# Neural-network predictions for materials that may not exist (not simulated directly)

formula	space group	functional	result
V2AuC	P63/mmc	ML-r²SCAN	unscreened plasma frequency 3.99 eV
Y3Cr8Al	P3m1	ML-r²SCAN	unscreened plasma frequency 1.45 eV
La2NbCo3As4	#115	ML-r²SCAN	unscreened plasma frequency 2.40 eV
NiPS	P213	ML-r²SCAN	unscreened plasma frequency 2.87 eV
Pd4Au3Si	#71	ML-r²SCAN	unscreened plasma frequency 5.23 eV
Mn2Ti7Nb2N9	#139	ML-r²SCAN	unscreened plasma frequency 4.58 eV
Ga8Ni16Pd3Pt9	#12	ML-r²SCAN	unscreened plasma frequency 3.38 eV
Sr2Mg3Pd4Al	P-4m2	ML-r²SCAN	unscreened plasma frequency 4.48 eV
manganese monogermanide	#123	ML-r²SCAN	unscreened plasma frequency 4.63 eV
La2CuIr3Ge4	#115	ML-r²SCAN	unscreened plasma frequency 3.97 eV
NbV4CrFe8	#139	ML-r²SCAN	unscreened plasma frequency 3.63 eV
La2Ge3AuSi4	#115	ML-r²SCAN	unscreened plasma frequency 5.20 eV
Ti20Ge13	#10	ML-r²SCAN	unscreened plasma frequency 1.83 eV
YCu3Ir8	#160	ML-r²SCAN	unscreened plasma frequency 3.51 eV
V5MoCr6	Cmmm	ML-r²SCAN	unscreened plasma frequency 5.45 eV
Tb3Ni13B2	P6/mmm	ML-r²SCAN	unscreened plasma frequency 2.84 eV
Li2CaAl	#225	ML-r²SCAN, from the Fermi surface	mean intraband plasma frequency 5.28 eV
MnRu4Zn5	#123	ML-r²SCAN	unscreened plasma frequency 4.56 eV
NiIn5S8	#216	ML-r²SCAN	unscreened plasma frequency 1.10 eV
CrRh4Zn3	#47	ML-r²SCAN	unscreened plasma frequency 3.50 eV
RbInSnTe3	P3m1	ML-r²SCAN+rVV10	unscreened plasma frequency 0.96 eV
Y4Ge7PPd2Pt7	#119	ML-r²SCAN	unscreened plasma frequency 3.79 eV
V2Cr3Ag2Mo	#3	ML-r²SCAN	unscreened plasma frequency 2.61 eV
Re6P13	#148	ML-r²SCAN	unscreened plasma frequency 1.40 eV